Estimates, from a fitted model

# ML-estimated Debye temperature [K]; ML-estimated melting point [K]
Na1.8Al0.98Si0.2Ga0.014: 297 710
NbGa3Si: 358 1200
Ta0.1Ti2.9AlC2: 731 2500
TiSnRh: 304 1600
As2SrV2: 283 1900
GePdTa (space group Pnma): 277 1700
BMn3: 571 1600
Ta2Ca: 223 1900